Rough figures, taken from calculations and perturbed at random

At the approximate HSE06 level, a complex of As in place of one Ge atom and a H atom at an interstitial site in diamond-cubic Ge shows a binding energy (positive if they attract) (Fermi level at the conduction band's bottom) of 1 eV.

At the approximate HSE06 level, Mg on In's site next to Mo on In's site in bixbyite In2O3 shows a binding energy (positive if they attract) (between neutral defects) of 2.22 eV.

According to approximate HSE06, the Si_Al-V_Al pair in zinc-blende AlAs (remark: Si_Al–v_Al can rearrange into a lower defect; v_Al can rearrange into a lower defect) has a Fermi-level-dependent binding energy at mid-gap of 1.31 eV.

At the approximate HSE06 level, Ga occupying one As site in the first coordination shell of the Sn_Ga substitutional defect in zinc-blende GaAs (remark: Ga_As–Sn_Ga(-1) can rearrange into a lower defect) shows a binding energy when E_F lies at mid-gap of 0.95 eV.

At the approximate HSE06 level, the nearest-neighbour configuration of interstitial Si and the Pt_Si substitutional defect in diamond cubic Si (Fd-3m) (remark: Pt_Si–Si_i(0) has rearranged away from the named sites) shows a neutral binding energy of 3.82 eV.

According to approximate HSE06, Hf on Al's site next to Zn on Al's site in α-Al2O3 has a binding energy evaluated at mid-gap of 0.79 eV.

According to approximate HSE06, Si occupying one N site in the first coordination shell of B at a site normally held by Si in β-Si3N4 (remark: B_Si–Si_N can rearrange into a lower defect) has a binding energy (positive if they attract) (B_Si(0) + Si_N(+1) → B_Si–Si_N(+1)) of 2.64 eV.

According to approximate HSE06, the Y_Hf-H_i complex in monoclinic HfO2 has a stabilization energy of the pair in Y_Hf(-1) + H_i(+1) → Y_Hf–H_i(0) of 0.31 eV.

According to approximate HSE06, a C atom occupying a B site next to an extra, interstitial H atom in zinc-blende BN has a stabilization energy of the pair in C_B(+1) + H_i(0) → C_B–H_i(+1) of 1.84 eV.

According to approximate HSE06, the As_N-C_Ga complex in wurtzite GaN (P63mc) (remark: As_N–C_Ga(+1) can rearrange into a lower defect; As_N–C_Ga can rearrange into a lower defect) has a binding energy (attraction positive) for As_N(0) + C_Ga(+1) → As_N–C_Ga(+1) of 2.05 eV.

At the approximate HSE06 level, the Ta_Zr-H_i complex in monoclinic ZrO2 (P21/c) shows a pair binding energy for a Fermi level at mid-gap of -0.02 eV.

According to approximate HSE06, a missing aluminum atom beside silicon in place of one aluminum atom in rhombohedral LaAlO3 (remark: the host may rearrange around Si_Al–v_Al(+2); the host may rearrange around v_Al(+1)) has a binding energy (positive if they attract) (Si_Al(+1) + v_Al(+1) → Si_Al–v_Al(+2)) of 0.13 eV.

At the approximate HSE06 level, one H atom in an interstitial position paired with the H_i defect at nearest-neighbour distance in argutite (GeO2) shows a binding energy when E_F lies at the valence band's top of -0.15 eV.

At the approximate HSE06 level, F occupying one O site immediately neighbouring N at a site normally held by O in cubic Y2O3 (Ia-3) shows a binding energy (attraction positive) for F_O(+1) + N_O(0) → F_O–N_O(+1) of 0.13 eV.

According to approximate HSE06, Hf on La's site next to Sr on La's site in hexagonal La2O3 has a complex binding energy, Hf_La(-1) + Sr_La(-1) → Hf_La–Sr_La(-2) of -0.03 eV.

According to approximate HSE06, Hf on Al's site next to Hf on Al's site in wurtzite AlN (P63mc) has a binding energy evaluated at mid-gap of -0.41 eV.